Surrogate-model predictions

- R-3m RbLuS2(10-11) on P4/nmm SmSF(001): ML-predicted r2SCAN+rVV10 ideal work of separation 0.3 J m-2
- Al(001) on NaTaO3(001) (orthorhombic perovskite structure): ML-predicted r2SCAN+rVV10 (remark: this method failed a lab check: a work of adhesion's change between two substrates) ideal work of separation 1.1 J m-2